Estimated by a model fitted to DFT

A complex of a potassium interstitial defect and sodium incorporated on the silicon sublattice in α-quartz SiO2 (space group No. 154) was studied in ML-DFT-HSE06 (remark: shallow levels aren't counted), where its (2-/-) defect level above the top of the valence band equals 3.81 eV.